Approximate values from a learned model:

[ML-DFT (r2SCAN)] La₆ZnPtAu₂ in R3, #146: density = 7.85 g/cm³
[ML-DFT (PBEsol)] OH₄Co₃F₉ in P6₃mc, #186: density = 3.42 g/cm³
[ML-hybrid DFT (HSE06)] Hg₃H₂Cl₄ in Fdd2, #43: density = 5.56 g/cm³
[ML-r2SCAN+U] Ca₂Co(OH)₆ in P2₁/c, #14: density = 2.95 g/cm³
[ML-DFT (r2SCAN)] Zr₂Ru₂Mg₃ in I4/mmm, #139: density = 5.61 g/cm³
[ML-r2SCAN+rVV10] ordered Rb₀.₅LiCs₀.₅Te in I4/mmm, #139: density = 4.05 g/cm³
[ML-r2SCAN+rVV10] Pt₃GeBi₅ in P31m, #157: density = 12.5 g/cm³
[ML-r2SCAN+U] HoSrB₅O₁₀ in P2₁/c, #14: density = 4.43 g/cm³
[ML-DFT (PBEsol)] Lu₂O₂Se in Amm2, #38: density = 9.2 g/cm³
[ML-r2SCAN+rVV10] Ac8N3C4F in R-3m: density = 9.3 g/cm³
[ML-DFT (r2SCAN)] Zn₅Ag₅IrPd in F4̄3m, #216: density = 10.6 g/cm³
[ML-r2SCAN+rVV10] Sr₂MgSi₂O₇ in P4̄2₁m, #113: density = 3.73 g/cm³
[ML-hybrid DFT (HSE06)] Be₆Y₈AlSi₆B₃N₂₄ in P1, #1: density = 4.30 g/cm³
[ML-r2SCAN+rVV10] K₄SrCaSnP₄ in Cc, #9: density = 2.66 g/cm³
[ML-r2SCAN+U] Ba₃Mn₂MoS₉ in R3, #146: density = 4.31 g/cm³
[ML-r2SCAN+rVV10] Ba₂SnSbS₅ in Cmc2₁, #36: density = 4.64 g/cm³
[ML-DFT (r2SCAN)] PtCu2Al4 in P63/mmc: density = 6.88 g/cm³
[ML-r2SCAN+rVV10] ordered MnSi₀.₂₅Sn₀.₂₅Ge₀.₅ in Pnma, #62: density = 6.89 g/cm³
[ML-r2SCAN+rVV10] NiBSb₂ in I4/mmm, #139: density = 7.38 g/cm³
[ML-r2SCAN+rVV10] Mo₃H₁₉C₂₇O₁₀F₁₁ in P1̄, #2: density = 2.15 g/cm³
[ML-DFT (r2SCAN)] Ca₄In₃Sb in Pmm2, #25: density = 4.22 g/cm³
[ML-DFT (r2SCAN)] Y₂Ge₃P₄ in P4̄m2, #115: density = 4.59 g/cm³
[ML-r2SCAN0] Na3Y(BO3)2 in P-3m1: density = 3.05 g/cm³
[ML-DFT (r2SCAN)] Cs₄IrGe₈ in P1, #1: density = 4.62 g/cm³